Estimates from a network trained on simulations.

- SrAlCr$_{2}$O$_{8}$ in P$\bar{6}$2m: ML-r2SCAN+U spin polarisation of current 100 %
- Ta3Ni3IrPt2 in P2/m: ML-r2SCAN spin polarisation of current 5 %